ML estimates for real and hypothetical materials (not calculations):

Calculations on TlFeMoS$_{4}$ [P4$_{1}$22, No. 91] with ML-DFT-r2SCAN yield a hydrostatic bulk modulus of 32 GPa.
Calculations on KCeMnWO$_{6}$ [R3m, No. 160] with ML-r²SCAN+U yield a hydrostatic bulk modulus of 125 GPa.